compound & space group & functional & r²SCAN orientation-averaged coefficient of linear thermal expansion at 300 K [ppm/°C] \\
\hline
Ni$_2$CrO$_5$ & Cmcm & ML-r²SCAN, quasi-harmonic to first order & 8.4 \\